Estimates, from a fitted model

For each compound: ML-estimated volume per atom [Å^3]; ML-estimated formation enthalpy [eV/atom]; ML-estimated room-temperature thermal conductivity [W/(m K)]
intermetallic YbNi<sub>6</sub>Sn<sub>6</sub> | 17.2 -0.37 21.0
K<sub>2</sub>Fe<sub>2</sub>Co<sub>6</sub>Sn<sub>4</sub>S<sub>9</sub> | 18.5 -0.57 1.86
praseodymium thulium oxide Pr<sub>4</sub>Tm<sub>2</sub>O<sub>9</sub> | 15.7 -3.8 2.69
Cs<sub>2</sub>Rb<sub>2</sub>TeO<sub>5</sub> | 22 -1.7 0.71
K<sub>2</sub>CaH<sub>16</sub>S<sub>6</sub>As<sub>2</sub>O<sub>8</sub> | 13.6 -1.0 0.86